Machine-learning estimates, not calculations

Bromine interstitial migration in fluorite-type CaF₂ [Fm-3m] (q = +1) was studied in estimated r2SCAN, where its migration barrier equals 1 eV.
Within ML-r2SCAN, Au migration by the interstitial mechanism in Ge [Fd-3m] (diamond-cubic, charge +1) is found to have a migration barrier of 0.18 eV.
Within surrogate r2SCAN, Fe migration by the interstitial mechanism in HfO2 [Pca21] (polar orthorhombic, charge 0) is found to have a migration barrier of 1.57 eV.
Within surrogate HSE06, the rhenium–vacancy pair moving on the indium sublattice in bixbyite In₂O₃ [Ia-3] (q = +1) is found to have a migration barrier of 3.37 eV.
Within ML-HSE06, nitrogen at an interstitial site neighboring phosphorus on the silicon site in zircon-type HfSiO₄ is found to have an association energy (P_Si (q = +1) + Nᵢ (q = +3) ⇌ (P_Si–Nᵢ) (q = +4), energy cost of separating the pair) of -1.12 eV.
Sodium on the zirconium site neighboring arsenic on the zirconium site in monoclinic ZrO₂ [P2₁/c] was studied in ML-HSE06, where its association energy (As_Zr (q = -1) + Na_Zr (q = -3) ⇌ (As_Zr–Na_Zr) (q = -4), energy cost of separating the pair) equals -0.1 eV.
Within ML-predicted HSE06, vanadium at an interstitial site neighboring a substitutional silver atom in diamond cubic Si is found to have an association energy (Ag_Si (q = 0) + vanadiumᵢ (q = +2) ⇌ (Ag_Si–vanadiumᵢ) (q = +2), energy cost of separating the pair) of 1.06 eV.
Be on Si's site next to Sc on Si's site in β-Si3N4 [P63/m] was studied in ML-estimated HSE06, where its association energy (Be_Si (q = -2) + Sc_Si (q = -1) ⇌ (Be_Si–Sc_Si) (q = -3), energy cost of separating the pair) equals -1.14 eV.
Scandium on the gallium site neighboring rhenium on the gallium site in α-GaN was studied in estimated HSE06, where its association energy (Re_Ga (q = +3) + Sc_Ga (q = 0) ⇌ (Re_Ga–Sc_Ga) (q = +3), energy cost of separating the pair) equals 0.03 eV.
An oxygen vacancy defect neighboring yttrium on the zinc site in B4 ZnO was studied in ML-HSE06, where its association energy (neutral defects, energy cost of separating the pair) equals -0.09 eV.
Within estimated r2SCAN, cadmium interstitial migration in orthorhombic Si₂N₂O [Cmc2₁] (q = +2) is found to have a migration barrier of 0.73 eV.
P on O's site next to Zr on La's site in hexagonal La2O3 [P-3m1] was studied in ML-predicted HSE06, where its association energy (EF = Ev + Eg/2, energy cost of separating the pair) equals 0.83 eV.
Iron at an interstitial site neighboring a substitutional germanium atom in C [Fd-3m] was studied in ML-HSE06 (remark: shallow levels aren't counted), where its E(-1/0) - E_VBM equals 4.38 eV.
Sc on Al's site next to Se on N's site in wurtzite AlN [P63mc] was studied in ML-predicted HSE06 (remark: shallow levels aren't counted), where its E_CBM - E(+1/+3) equals 5.34 eV.
Within surrogate HSE06, nitrogen at an interstitial site neighboring iron on the aluminum site in zinc-blende AlAs (remark: shallow levels aren't counted) is found to have an E(0/+1) - E_VBM of 0.21 eV.
Chlorine at an interstitial site neighboring zinc on the molybdenum site in molybdenite (MoS₂) [P6₃/mmc] was studied in surrogate HSE06, where its association energy (Zn_Mo (q = -2) + Clᵢ (q = 0) ⇌ (Zn_Mo–Clᵢ) (q = -2), energy cost of separating the pair) equals 1.53 eV.
Fluorine at an interstitial site neighboring beryllium on the aluminum site in α-Al₂O₃ was studied in ML-predicted HSE06 (remark: shallow levels aren't counted), where its E(0/+1) - E_VBM equals 0.77 eV.
Beryllium at an interstitial site neighboring phosphorus on the carbon site in 4H-SiC [P6₃mc] was studied in estimated HSE06, where its association energy (n-type limit, EF = Ec, energy cost of separating the pair) equals 0.34 eV.
Interstitial F next to interstitial K in α-quartz SiO2 [P3221] was studied in ML-predicted HSE06, where its association energy (Fᵢ (q = -1) + Kᵢ (q = -1) ⇌ (Fᵢ–Kᵢ) (q = -2), energy cost of separating the pair) equals -0.13 eV.
Within surrogate HSE06, nitrogen on the oxygen site neighboring carbon on the scandium site in cubic Sc₂O₃ is found to have an association energy (C_Sc (q = +1) + N_O (q = +4) ⇌ (C_Sc–N_O) (q = +5), energy cost of separating the pair) of 1.61 eV.
Within surrogate HSE06, tantalum on the tungsten site neighboring niobium on the tungsten site in 2H-WSe₂ [P6₃/mmc] is found to have an association energy (p-type limit, EF = Ev, energy cost of separating the pair) of -0.2 eV.
Magnesium on the boron site neighboring gallium on the boron site in c-BAs was studied in ML-predicted HSE06, where its association energy (Ga_B (q = 0) + Mg_B (q = -1) + h⁺ ⇌ (Ga_B–Mg_B) (q = 0), energy cost of separating the pair) equals 0.02 eV.
Ag on Ti's site next to Y on Ti's site in rutile TiO2 [P42/mnm] was studied in ML-estimated HSE06 (remark: shallow levels aren't counted), where its E(-4/-2) - E_VBM equals 1.24 eV.
Within surrogate HSE06, Ge on Si's site next to interstitial vanadium (V, which isn't a vacancy) in ZrSiO4 [I41/amd] is found to have an association energy (neutral defects, energy cost of separating the pair) of 0.69 eV.